Estimates, from a fitted model

Columns: ML-estimated melting point [K]; ML-estimated enthalpy of formation [eV/atom]
potassium calcium fluoride | 1409 -3.7
Lu-Ag compound LuAg | 1538 -0.28
Hf-Bi compound HfBi [Fm-3m] | 1660 -0.43
potassium neodymium gold iodide K7Nd2AuI16 | 767 -1.4
terbium gallium oxide Tb4Ga2O9 | 2213 -3.4
samarium holmium sulfide SmHoS3 | 1859 -2.3
erbium scandium oxide ErScO3 | 2398 -3.9
Sr-Ag-Bi compound Sr3AgBi5 | 1070 -0.69